Approximate values: calculated results with some random noise added.

For the C_O–C_O pair in ordered Hf0.5Zr0.5O2 (Pc, an ordered alloy) (remark: a level of C_O–C_O may be missing), the metastable (3−/4−) charge transition level above the VBM expected from approximate DFT (r2SCAN) is 3.1 eV.
The approximate DFT (r2SCAN) functional places the metastable (0/−) charge transition level above the VBM for the Y_Zr–V_O pair in zirconium(IV) silicate (I41/amd) at 2.49 eV.
Next is the V_Y defect in cubic yttrium sesquioxide, where approximate PBE0 puts the metastable (0/−) charge transition level above the VBM at 2.2 eV.
The value we adopt for the approximate DFT (r2SCAN) metastable (−/2−) charge transition level above the VBM of Ga on Hf's site next to Sc on Hf's site in HfZrO4 (Pc, an ordered alloy) is 0.58 eV.
For the metastable (0/−) charge transition level above the VBM of the S_O–Y_Hf pair in monoclinic hafnium(IV) oxide (P21/c) (remark: a level of S_O–Y_Hf may be missing), approximate hybrid DFT (HSE06) yields 2.26 eV.
Approximate DFT (r2SCAN) predicts the metastable (3−/4−) charge transition level above the VBM for the Ta_Hf–V_O pair in ordered Hf0.5Zr0.5O2 (Pc, an ordered alloy) to be about 5.02 eV.
With approximate PBE0, the metastable (3−/4−) charge transition level above the VBM for the Ta_Hf–V_O pair in ordered Hf0.5Zr0.5O2 (Pc, an ordered alloy) is 5.61 eV.
The metastable (0/−) charge transition level above the VBM for the Cu_Zn–V_O pair in zincite (zinc monoxide), according to approximate hybrid DFT (HSE06), is about 1.7 eV.
The approximate hybrid DFT (HSE06) data give the metastable (0/−) charge transition level above the VBM for the Ga_Al–H_i pair in alpha-aluminum(III) oxide (R-3c) as about 4.64 eV.
What does approximate hybrid DFT (HSE06) give for the metastable (0/−) charge transition level above the VBM of the N_O–H_i pair in hafnium(IV) silicate (I41/amd)? about 7.2 eV.
The short answer is that the approximate DFT (r2SCAN) metastable (4+/3+) charge transition level above the VBM for the N_O–Zr_Ga pair in β-gallium sesquioxide (C2/m) is -0.03 eV.
The metastable (0/−) charge transition level above the VBM that approximate DFT (r2SCAN) assigns to the C_O–Ti_Hf pair in monoclinic hafnium(IV) oxide (P21/c) is 1.88 eV.
Estimated metastable (2−/3−) charge transition level above the VBM for the C_O–N_O pair in hafnium(IV) oxide (Pca21) (approximate hybrid DFT (HSE06)): about 3.4 eV.
The approximate PBE0 prediction for the metastable (2+/+) charge transition level above the VBM of the Ga_Al–V_O pair in alpha-aluminum(III) oxide is about 3.63 eV.
The metastable (+/0) charge transition level above the VBM obtained with approximate hybrid DFT (HSE06) for interstitial F next to interstitial F in 4H-SiC (P63mc) is about 0.27 eV.
For the V_Ge–V_Ge pair in diamond-cubic germanium (Fd-3m), the approximate hybrid DFT (HSE06) metastable (−/2−) charge transition level above the VBM is 0.0 eV.
For the metastable (0/−) charge transition level above the VBM for the Ga_Zr–V_O pair in monoclinic zirconium(IV) oxide (P21/c), the approximate hybrid DFT (HSE06) value is 2.46 eV.
